Calculated results with some random noise added

crystal  space group  system  method  remark  result
monoclinic HfO2  -  Ba atom occupying a Hf site next to a N atom occupying an O site  approximate HSE06  -  location of ε(+2/-1) above the valence band edge 1.94 eV
GaN  P63mc  Hf migration by the interstitial mechanism, wurtzite, charge +4  approximate HSE06  In r2SCAN a form with the displaced host atom further from the guest, or the host further rearranged, lies up to 0.2 eV below the lowest compact form  hopping barrier for long-range diffusion (within the (0 0 1) plane) 1.39 eV
α-Al2O3  -  Hf on Al's site next to interstitial O  approximate HSE06  the host may rearrange around Hf_Al–O_i(-2)  fixed-charge binding energy for Hf_Al(0) + O_i(-2) → Hf_Al–O_i(-2) 1.3 eV
monoclinic ZrO2  -  nearest-neighbor pair of titanium at a zirconium site and substitutional scandium on the zirconium sublattice  approximate HSE06  -  binding energy (positive if they attract) (between neutral defects) 0.32 eV